ML estimates (not simulated directly):

ML-DFT-r2SCAN gives Ta2V4O15 (P4/n) an enthalpy of formation of -2.70 eV atom⁻¹.

ML-DFT-r2SCAN gives a neutral O vacancy (V_O) in strontium orthostannate (P4122, tetragonal) (O-rich) a defect formation energy of 4.70 eV.

ML-r2SCAN+rVV10 with HSE06 band edges predicts that Re(0001)/C(111) (diamond type) has an electron barrier height of 4.06 eV.

ML-r2SCAN with HSE06 band edges gives CaAl2 on AlAs(110) (remark: this method failed a lab check) an electron barrier height of 0.70 eV.

ML-DFT-r2SCAN predicts that a neutral N vacancy (V_N) in Ti4LiN5 (I4/m, tetragonal) (N-rich) has a defect formation energy of 2.92 eV.

ML-r2SCAN+rVV10 with HSE06 band edges gives a film of LuMg(110) (Pm-3m) on LaAlO3(01-12) (R-3c) (remark: this method failed a lab check) an electron barrier height of 1.50 eV.

ML-DFT-r2SCAN gives HfCo3B(210) (P4/mbm, tetragonal) an E_surf of 2.83 J/m2.

ML-G0W0 with spin-orbit coupling predicts that YAgHfS4 (Pmn21, orthorhombic) has a predicted energy gap of 2.21 eV.

ML-DFT-PBEsol predicts that SrLa4Sn4O15 (P-3c1) (remark: without LO-TO splitting) has a highest Γ-point phonon frequency of 698 cm⁻¹.

ML-DFT-HSE06 gives MgZnSnF7 (P-1, triclinic) a predicted energy gap of 4.11 eV.

ML-DFT-r2SCAN gives a-Si0.59Sr0.31Ti0.1O1.69 (remark: a learned potential made the glass) a predicted band gap including tail states of 3.39 eV.

ML-DFT-r2SCAN predicts that Pd2ThO4 (I41/a) (at 300 K) has a lattice thermal conductivity κl in the absence of isotopic disorder of 13.8 W/m·K.